Learned estimates of DFT results for possibly hypothetical materials:

ML-r2SCAN+rVV10 with HSE06 band edges predicts that R-3m BaNiF6(11-20) on R-3m RbSmSe2(10-14) (remark: 4f levels left out) has an Ev(BaNiF6) - Ev(RbSmSe2) of -3.52 eV.
ML-r2SCAN+rVV10 with HSE06 band edges gives a face-centered cubic Al(110)/trigonal Te(10-10) Schottky contact (remark: this method failed a lab check) a φBn of 0.29 eV.
ML-r2SCAN+rVV10 predicts that melt-quenched amorphous Si0.47Al0.36P0.17O0.726N0.786 (remark: a learned potential made the glass) has a ΔE_form of -1.93 eV/atom.
ML-r²SCAN predicts that AlInGaAs3 (Pca2_1) has a CBM effective mass of 0.090 mₑ.
ML-r2SCAN+U and HSE06 predicts that ZnFeCr4S8 (F-43m) has a static relative permittivity of 11.3.
ML-RPBE gives the (13-3) Cu2MnS3 surface (Cc) a *OH adsorption energy ΔE from RPBE of 0.57 eV.
ML-r2SCAN+rVV10 gives La3BiNSe (P2_1/m) an estimated Eg of 0.00 eV.
ML-r²SCAN gives the ZrO2–crystalline Pd3Mg interface (remark: a learned potential made the glass) an unrelaxed W_sep of 1.80 J m-2.
ML-r2SCAN with HSE06 band edges predicts that Ti3AlC2 on InAs(001) (remark: this method failed a lab check) has a φBn of -0.50 eV.
ML-r2SCAN+rVV10 gives C20H20MnN2O8 (P-1) an estimated Eg of 1.36 eV.
ML-r2SCAN+rVV10 gives Zn(0001) on LiF(001) (rock salt structure) (remark: this method failed a lab check) a work of separation (WoS) of 0.28 J m-2.
ML-r2SCAN+rVV10 predicts that cubic RbBr(110) deposited on rhombohedral IrF3(10-14), lattice match 2 (remark: this method failed a lab check) has a work of interfacial separation of 1.27 J m-2.